ML-r2SCAN meta-GGA predicts that cubic Be$_4$SeS$_3$ (P$\bar{4}$3m) has a conduction-band effective mass of 0.38 m_0.
ML-HSE06 hybrid DFT predicts that cubic PtSnSb (P2$_1$3) has a predicted band gap of 0.00 eV.